| Compound | Symmetry | Case | Method | Remark | Result |
|---|---|---|---|---|---|
| cubic SrF<sub>2</sub>(110) deposited on monoclinic TiS<sub>3</sub>(001) | - | - | ML-r2SCAN+rVV10 with HSE06 band edges | - | VBO (SrF<sub>2</sub> relative to TiS<sub>3</sub>) -2.80 eV |
| ZnAlSbTe | Pmn2<sub>1</sub>, orthorhombic | Sb vacancy hopping, ion charge: 1, path: the easiest | ML-HSE06 on a learned potential's paths | - | E<sub>mig</sub> 1.71 eV |
| melt-quenched amorphous Zn<sub>0.56</sub>In<sub>0.26</sub>Li<sub>0.18</sub>O<sub>1.04</sub> | - | - | ML-DFT-r2SCAN | a learned potential made the glass | ε<sub>s</sub> 12.9 |
| melt-quenched amorphous Ge<sub>28</sub>P<sub>8</sub>Se<sub>46</sub>Te<sub>18</sub> | - | - | ML-r2SCAN+rVV10 | a learned potential made the glass | formation energy relative to the pure elements -0.09 eV atom⁻¹ |
| bilayer LaSe3 | - | - | ML-r2SCAN+rVV10 | this method failed a lab check | separation work 0.343 J/m² |
| La<sub>2</sub>TiPd<sub>4</sub>Sb<sub>3</sub> | P-4m2, tetragonal | - | ML-DFT-r2SCAN | - | heat of formation -0.93 eV atom⁻¹ |
| Ca<sub>8</sub>PdAg<sub>2</sub> | C2/m, monoclinic | (001) face | ML-DFT-r2SCAN | - | electron work function 2.76 eV |
| Y6Ga17LaO36 | P1 | - | ML-DFT-r2SCAN | - | heat of formation -2.60 eV atom⁻¹ |
| tetragonal TlInSe<sub>2</sub>(110) deposited on cubic InSb(111)A | - | - | ML-r2SCAN+rVV10 with HSE06 band edges | - | VBO (TlInSe<sub>2</sub> relative to InSb) -0.78 eV |
| Y<sub>2</sub>MnCo<sub>3</sub>Ge<sub>4</sub> | P-4m2, tetragonal | (210) face | ML-DFT-r2SCAN | - | electron work function 4.02 eV |
| La5Ir2O12 | C2/m | (11-2) surface | ML-r2SCAN+rVV10 | - | electron work function 4.21 eV |
| lambda-lanthanum borate | - | (031) face | ML-DFT-r2SCAN | - | ionization potential 5.88 eV |
| Ba8CaTiV7 | P-6 | (11-2) surface | ML-DFT-PBEsol | - | electron work function 2.45 eV |
| hafnium oxide | Pbca, orthorhombic | substitutional Sn on the Hf site (Sn<sub>Hf</sub>), under the most favorable growth conditions for the defect | ML-r2SCAN with HSE06 band edges | further charges may be stable | E<sub>form</sub> (E<sub>F</sub> at midgap) 0.88 eV |
| Na<sub>2</sub>LiYIn<sub>2</sub>S<sub>6</sub> | C2/m, monoclinic | (110) face | ML-DFT-r2SCAN | - | ionization potential 5.68 eV |
| melt-quenched amorphous Si<sub>0.74</sub>Ta<sub>0.2</sub>Y<sub>0.06</sub>O<sub>2.07</sub> | - | - | ML-DFT-HSE06 | a learned potential made the glass | estimated E<sub>g</sub> (with band tails) 5.30 eV |
| K<sub>2</sub>PdSe<sub>3</sub> | P-1, triclinic | (210) face | ML-r2SCAN+rVV10 | - | γ<sub>surf</sub> 0.35 J/m² |
| BaPtPb<sub>4</sub> | Immm, orthorhombic | - | ML-r2SCAN, from the Fermi surface | - | mean plasma energy ħω_p 3.41 eV |
| CaWO<sub>4</sub>(112) (scheelite type)/TiN(001) interface | - | - | ML-r2SCAN+rVV10 with HSE06 band edges | - | n-type SBH 0.61 eV |
| PbCu<sub>2</sub>GeS<sub>4</sub> | I222, orthorhombic | - | ML-DFT-r2SCAN | - | heat of formation -0.41 eV atom⁻¹ |
| Zn8GaRh7N16 | P1 | - | ML-DFT-r2SCAN | - | rigidity modulus 60 GPa |
| amorphous Ta38Al35La27 oxide | - | - | ML-DFT-r2SCAN | a learned potential made the glass | energy of formation (E<sub>form</sub>) -3.25 eV atom⁻¹ |
| melt-quenched amorphous Ti<sub>0.86</sub>Nb<sub>0.08</sub>La<sub>0.06</sub>O<sub>2.01</sub> | - | - | ML-DFT-r2SCAN | a learned potential made the glass | ε<sub>s</sub> 31.9 |
| MnGeO<sub>4</sub> | Pnma, orthorhombic | (010) face, from the bulk band edges | ML-DFT-HSE06 | - | ionization potential 9.20 eV |
| LiTlY<sub>2</sub>S<sub>4</sub> | Cmcm, orthorhombic | - | ML-DFT-r2SCAN | - | effective mass of electrons 0.70 m0 |
| SrAgScTe2Se | Cmcm | - | ML-r2SCAN+rVV10 | without LO-TO splitting | top zone-centre optical mode 210 cm-1 |
| Mg<sub>6</sub>TiO<sub>8</sub> | Fm-3m, cubic | - | ML-DFT-r2SCAN | - | compression modulus 146 GPa |
| SnMo2O5 | P-62m | - | ML-r2SCAN+rVV10 | - | rigidity modulus 36.0 GPa |
| Sr2CaWO6 | Fm-3m | - | ML-G0W0 with spin-orbit coupling | - | estimated E<sub>gap</sub> 4.80 eV |
| tantalum phosphide | P4/mmm, tetragonal | (103) face | ML-DFT-r2SCAN | - | electron work function 4.39 eV |
| film of orthorhombic Nb<sub>3</sub>B<sub>4</sub>(001) on monoclinic Lu<sub>2</sub>WO<sub>6</sub>(001) | - | - | ML-r2SCAN+rVV10 | this method failed a lab check | interface separation energy 2.77 J/m² |
| O<sub>3</sub>Bi<sub>7</sub> | Im-3m, cubic | (211) face | ML-DFT-r2SCAN | - | electron work function 3.86 eV |